Predictions of a model fitted to DFT for materials that may not exist

Q: What does ML-r²SCAN give for the (010) surface of Mn5GeO12 (Cmmm)?
A: The E_surf is 1.16 J/m².

Task: estimate the ML model of a dielectric-dependent hybrid + SOC result for β-Al0.5In0.25Ga1.25O3/β-Al1.5In0.25Ga0.25O3 on β-Al0.75In0.25GaO3(−201) (remark: this method failed a lab check).
Answer: conduction band discontinuity ΔE_c (positive if higher in the second layer) 0.72 eV

Q: What does ML-r²SCAN+rVV10 give for orthorhombic NbB(010)/monoclinic Ga2O3(100) (remark: this method failed a lab check)?
A: The work of separation (WoS) is 2.32 J/m².

Task: estimate the ML-r²SCAN result for Sr3P3O10Cl (Pnma).
Answer: r2SCAN electronic dielectric constant 2.63

Q: What does ML-HSE give for the (001) face of tetragonal cesium rubidium cadmium fluoride (Cs2RbCd2F7) (I4/mmm) (from the bulk band edges)?
A: The valence band maximum below the vacuum level is 6.68 eV.

Q: What does ML-r²SCAN+rVV10 give for non-crystalline 88.2SiO2·7.5Y2O3·4.3HfO2 (remark: a learned potential made the glass)?
A: The formation energy is -3.11 eV/atom.

Task: estimate the ML-r²SCAN+rVV10 result for non-crystalline 74.9TeO2·13.4PbO·6.1Al2O3·5.6La2O3 (remark: a learned potential made the glass).
Answer: modulus of elasticity 43.4 GPa

Task: estimate the ML-r²SCAN+rVV10 with HSE06 band edges result for the NbS2–single-layer SnS interface (remark: this method failed a lab check).
Answer: Schottky barrier Φ_n 1.88 eV

Q: What does ML-r²SCAN+U give for a neutral Cr vacancy defect in monoclinic chromium fluoride (Cr5F8) (C2/m) (μ_Cr at the Cr-rich limit)?
A: The defect formation energy is 0.64 eV.

Task: estimate the ML-r²SCAN with HSE06's shift result for non-crystalline 76SiO2·19.8CaO·4.2Al2O3 (remark: a learned potential made the glass; this method failed a lab check).
Answer: predicted Tauc band gap 6.85 eV

Task: estimate the ML-r²SCAN+rVV10 result for RaSr2Sb2 (P-3m1).
Answer: effective mass of electrons 0.56 m0

Q: What does ML-r²SCAN+rVV10 with HSE06 band edges give for Pd(001) deposited on MgF2(110)?
A: The Schottky barrier Φ_n is 3.41 eV.

Q: What does ML-r²SCAN+rVV10 with HSE06 band edges give for a cubic TaN(100)/tetragonal Cu2ZnGeS4(001) stack (remark: this method failed a lab check)?
A: The Schottky barrier Φ_n is 0.51 eV.

Task: estimate the ML-r²SCAN result for TiVRhAl (F-43m).
Answer: predicted energy gap 0.30 eV

Task: estimate the ML-r²SCAN+rVV10 result for cubic perovskite KMgH3(110)/tetragonal CdZnTe2(100) [zincblende (110)], coincidence cell 3 (remark: this method failed a lab check).
Answer: work of separation (WoS) 0.69 J/m²

Task: estimate the ML-HSE06 + SOC result for the In0.375Al0.4375Ga0.1875P/In0.0625Al0.8125Ga0.125As interface, coherently strained to (110)-oriented GaAs (remark: this method failed a lab check).
Answer: conduction band discontinuity ΔE_c (positive if higher in the second layer) 0.01 eV

Q: What does ML-r²SCAN+U give for monoclinic zinc nickel manganese oxide (Zn5Ni24MnO30) (C2/m)?
A: The bulk modulus B is 211 GPa.

Task: estimate the ML-r²SCAN+rVV10 result for amorphous Zr48Ta37Ca15 oxide (remark: a learned potential made the glass).
Answer: mass density ρ_m 6.25 g/cm^3

Q: What does ML-r²SCAN give for trigonal RaCa2SrSi2O8 (P-3)?
A: The effective hole mass is 5.8 m0.

Q: What does ML-r²SCAN+rVV10 with HSE06 band edges give for C2/c Y2SiO5(11-1) on Pn-3m Cu2O(111)?
A: The valence band discontinuity ΔE_v (positive if higher in the film) is -2.68 eV.

Q: What does ML-r²SCAN+rVV10 give for non-crystalline Ga44Sb16Se40 (remark: a learned potential made the glass)?
A: The formation energy is -0.39 eV/atom.

Q: What does ML-r²SCAN+rVV10 give for amorphous Ge20In36As7Te37 (remark: a learned potential made the glass)?
A: The formation energy is -0.12 eV/atom.

Q: What does ML-r²SCAN on a learned potential's paths give for Cu migration by the vacancy mechanism in KCuAl2Te4 (I-4) (charge: 1, path: the easiest)?
A: The E_m is 0.62 eV.

Q: What does ML-r²SCAN on a learned potential's paths give for vacancy-mediated Cu self-diffusion in rhombohedral copper carbide (Cu8C5) (R-3m) (path: the easiest)?
A: The E_m is 0.60 eV.